Calculated results with some random noise added

Calculations on the As_C–As_C center in cubic diamond (carbon) with approximate hybrid DFT (HSE06) (remark: As_C–As_C(0) has rearranged away from the named sites; the host may rearrange around As_C–As_C(0); As_C–As_C(0) may not be converged; As_C–As_C(-1) has rearranged away from the named sites; the host may rearrange around As_C–As_C(-1); As_C–As_C(-1) may not be converged) yield a transition level ε(-1/0) measured down from the CBM of 0.87 eV.
Calculations on a Cl_Se center in 2H-tungsten diselenide in #194 with approximate hybrid DFT (HSE06) (remark: at or just beyond a band edge in HSE06) yield a transition level ε(-1/0) measured down from the CBM of -0.02 eV.
With approximate hybrid DFT (HSE06), we obtain for the P_Te–Vac_Te center in cubic zinc telluride (remark: the host may rearrange around P_Te–v_Te(-1); P_Te–v_Te can rearrange into a lower defect) a transition level ε(-1/+1) measured down from the CBM of 1.28 eV.
Calculations on the N_B–Vac_B center in h-boron nitride in #194 with approximate hybrid DFT (HSE06) yield a transition level ε(0/+1) measured down from the CBM of 4.02 eV.
With approximate hybrid DFT (HSE06), we obtain for La on Al's site next to Mg on Al's site in α-Al2O3 in R-3c (remark: the host may rearrange around La_Al–Mg_Al(+1)) a transition level ε(0/+1) measured down from the CBM of 7.57 eV.
Calculations on F on C's site next to vanadium (V, which isn't a vacancy) on Si's site in 4H-SiC in P63mc with approximate hybrid DFT (HSE06) (remark: F_C–vanadium_Si(+4) may not be converged) yield a transition level ε(+3/+4) measured down from the CBM of 2.95 eV.
With approximate hybrid DFT (HSE06), we obtain for the Cu_Ga–Ga_As center in zinc-blende gallium(III) arsenide (remark: Cu_Ga–Ga_As can rearrange into a lower defect) a transition level ε(-1/0) measured down from the CBM of 0.92 eV.
With approximate hybrid DFT (HSE06), we obtain for the Sn_Hf–N_i center in monoclinic hafnia (remark: Sn_Hf–N_i(+5) may not be converged) a transition level ε(+3/+5) measured down from the CBM of 5.8 eV.
Calculations on a vacancy of Hf next to interstitial H in HfZrO4 in Pc (an ordered alloy) with approximate hybrid DFT (HSE06) (remark: the host may rearrange around v_Hf–H_i(0)) yield a transition level ε(-1/0) measured down from the CBM of 3.8 eV.
Calculations on the Ga_Zr–Y_Zr center in monoclinic zirconium dioxide in #14 with approximate hybrid DFT (HSE06) (remark: the host may rearrange around Ga_Zr–Y_Zr(0)) yield a transition level ε(-2/0) measured down from the CBM of 3.79 eV.
With approximate hybrid DFT (HSE06), we obtain for the Zr_Al–Vac_Al center in 2H-aluminum nitride a transition level ε(-1/0) measured down from the CBM of 3.53 eV.
With approximate hybrid DFT (HSE06), we obtain for the Sr_La–Vac_La center in rhombohedral LAO in #167 (remark: Sr_La–v_La(-2) has rearranged away from the named sites; the host may rearrange around Sr_La–v_La(-2)) a transition level ε(-3/-2) measured down from the CBM of 4.43 eV.
Calculations on Al on Si's site next to O on N's site in Si2N2O in Cmc21 with approximate hybrid DFT (HSE06) (remark: the host may rearrange around Al_Si–O_N(-2)) yield a transition level ε(-2/0) measured down from the CBM of 1.04 eV.
Calculations on the S_P–Vac_Ga center in zinc-blende gallium(III) phosphide with approximate hybrid DFT (HSE06) (remark: at or just beyond a band edge in HSE06) yield a transition level ε(0/+1) measured down from the CBM of 2.57 eV.